Machine-learning estimates, not calculations

- Pm-3m TbMg(110) on I4/mmm Na2HgO2(110): ML-r²SCAN+rVV10 (remark: this method failed a lab check: work of separation) ideal work of separation (W_sep) 2.3 J m-2
- Mo3B2 (110) on top of RuAs2 (001): ML-r²SCAN+rVV10 (remark: this method failed a lab check: work of separation) ideal work of separation (W_sep) 3.7 J m-2
- Pd3Sn (100) on top of CsAu (100): ML-r²SCAN+rVV10 (remark: this method failed a lab check: work of separation) ideal work of separation (W_sep) 1.5 J m-2
- LaS (100) on top of CaCN2 (01-12): ML-r²SCAN+rVV10 (remark: this method failed a lab check: work of separation) ideal work of separation (W_sep) 0.7 J m-2
- Co2MnSn (111) on top of TiC (100): ML-r²SCAN+rVV10 ideal work of separation (W_sep) 3.5 J m-2
- TaB (111) on top of PbCl2 (100): ML-r²SCAN+rVV10 (remark: this method failed a lab check: work of separation) ideal work of separation (W_sep) 1.2 J m-2
- Ba2ZnN2 (101) on top of GdTaO4 (010): ML-r²SCAN+rVV10 ideal work of separation (W_sep) 0.5 J m-2
- Cu (111) on top of MnIr (110): ML-r²SCAN+rVV10 ideal work of separation (W_sep) 3.7 J m-2
- ErMg (110) on top of RbCaF3 (110): ML-r²SCAN+rVV10 (remark: this method failed a lab check: work of separation) ideal work of separation (W_sep) 1.1 J m-2
- La2O2S (01-11) on top of Cs2PtC2 (10-10): ML-r²SCAN+rVV10 ideal work of separation (W_sep) 0.3 J m-2
- Sm2O2S (0001) on top of KZnF3 (100): ML-r²SCAN+rVV10 ideal work of separation (W_sep) 1.2 J m-2
- Mg (0001) bonded to KCl (001): ML-r²SCAN+rVV10 (remark: this method failed a lab check: a work of adhesion's change between two substrates) separation work 0.2 J m-2
- MoN (10-10) on top of ScRh3 (100): ML-r²SCAN+rVV10 ideal work of separation (W_sep) 4.6 J m-2
- Im-3m Nb(110) on Fm-3m TiC(100): ML-r²SCAN+rVV10 ideal work of separation (W_sep) 3.9 J m-2
- I4/mcm Nb5Si3(110) on P-3m1 Ti2O(0001): ML-r²SCAN+rVV10 ideal work of separation (W_sep) 4.8 J m-2
- AuSn (0001) on top of Cs (110): ML-r²SCAN+rVV10 ideal work of separation (W_sep) 0.9 J m-2
- Pt (001) bonded to TaC (110): ML-r²SCAN+rVV10 (remark: this method has passed no lab check, and failed one on pairs that react) separation work 5 J m-2
- BaSnO3 (110) on top of Sb2Se3 (101): ML-r²SCAN+rVV10 ideal work of separation (W_sep) 0.7 J m-2
- F-43m SiC(111)B on P63/mmc GaS(0001): ML-r²SCAN+rVV10 ideal work of separation (W_sep) 0.5 J m-2
- I41md TaAs(001) on Cmcm DyCl3(001): ML-r²SCAN+rVV10 (remark: this method failed a lab check: work of separation) ideal work of separation (W_sep) 0.6 J m-2
- Pt3Sn(111) on B-ended TaB2(0001) (aluminium diboride structure): ML-r²SCAN+rVV10 (remark: this method has passed no lab check, and failed one on pairs that react) separation work 2.7 J m-2
- SrPd2 (100) on top of Ti2GaC (0001): ML-r²SCAN+rVV10 ideal work of separation (W_sep) 3.3 J m-2
- Pd4Se (001) on top of Ti2O3 (01-12): ML-r²SCAN+rVV10 ideal work of separation (W_sep) 2.5 J m-2
- Na(110) on CaTiO3(001) (orthorhombic perovskite structure): ML-r²SCAN+rVV10 (remark: this method failed a lab check: a work of adhesion's change between two substrates) separation work 0.7 J m-2